## melt-quenched amorphous Ti74Co26
ML-r2SCAN results
remark: a learned potential made the glass
mass density (ρ): 5.57 g/cc

## lithium orthothioborate (Pnma, orthorhombic), Cl substitutional on S (Cl_S), at the chemical potential limit most favorable to the defect
ML-r2SCAN with HSE06 band edges results
remark: further charges may be stable
midgap formation energy: 1.66 eV

## (0001) CeRbCsF6 surface (P-31c, trigonal)
ML-r2SCAN results
surface energy σ: 0.15 J m-2

## Hf5Si3 on Si(001), with segregated Zn
ML-r2SCAN with HSE06 band edges results
remark: this method failed a lab check
n-type SBH: 0.33 eV